Approximate values: calculated results with some random noise added.

In the approximate r2SCAN+rVV10 description of thortveitite-type In₂Si₂O₇(010)/tetragonal HgCdTe₂(100) [zincblende (110)], the work of separation is 1.01 J/m².
When O-site S next to Hf-site Ba in monoclinic hafnia (P2₁/c) is treated with approximate DFT-HSE06, the transition level below conduction band (0/-2) is 3.30 eV.
Note that the approximate DFT-HSE06 metastable transition level above valence band (-1/-2) for K at an interstitial site next to Si-site Ga in alpha-quartz silicon dioxide (P3₂21) (remark: the host may rearrange around Ga_Si–K_i(-2); some electrons of Ga_Si–K_i(-2) may be the host's own) is about 6.36 eV.
System: interstitial N diffusion in rhombohedral lithium tantalate (R3c, q = -3); functional: approximate DFT-r2SCAN; migration barrier (in all three dimensions): about 1.00 eV.
The approximate DFT-r2SCAN value of the energy relative to the main interface site (in place of Ge, in the interior of Si0.5Ge0.5) for the Si₀.₅Ge₀.₅/Si(111) heterojunction with Mg on an interfacial Ge or Si site (areal density 1.95 × 10¹⁴ cm⁻²) (remark: the alloy is an ordered stand-in) is 0.0 eV.
The approximate r2SCAN+rVV10 number for the unrelaxed work of separation of 1L WSSe (S side down) on a WSi₂(110) electrode is 0.84 J/m².
Property: lowest energy found relative to the nearest pair (charge -1, 4.5 Å apart); system: Ga-site Mg next to Ga-site In in wurtzite gallium(III) nitride (P6₃mc); approximate DFT-r2SCAN value: about -0.31 eV.
Based on approximate DFT-HSE06, the transition level below conduction band (+1/0) for interstitial F in InGaZnO4 (P2/m, an ordered alloy) (remark: F_i(+1) can rearrange into a lower defect; F_i can rearrange into a lower defect) is estimated at 2.80 eV.
Question: For interstitial Br diffusion in rutile titania (P4₂/mnm, q = +1), what is the migration barrier (in all three dimensions) in approximate DFT-HSE06? Answer: about 0.6 eV.
The approximate r2SCAN (VASP, relaxed) result for the segregation energy from the bulk of the P-doped a-Ti₀.₅₀(Si,Ge)0.50/Si₀.₅Ge₀.₅ interface (sample 4, dopant on Si site 1 in layer 1, coordination 2 Ti + 1 Ge + 3 Si) is about -0.58 eV.
With approximate DFT-HSE06, the metastable transition level below conduction band (0/-1) for F on O's site next to Si on Zr's site in monoclinic ZrO2 (P21/c) is about 0.26 eV.
